Estimated by a model fitted to DFT

hexagonal La2O3 (space group P-3m1), C on O's site next to C on O's site by surrogate HSE06 => binding energy of the complex (energy cost of separating the pair) for (C_O-C_O)[2+] formed from C_O[0] + C_O[2+] 4.51 eV
InP, zinc incorporated on the indium sublattice paired with lanthanum incorporated on the indium sublattice by surrogate HSE06 => binding energy of the complex (energy cost of separating the pair) for neutral pair from neutral constituents 0.08 eV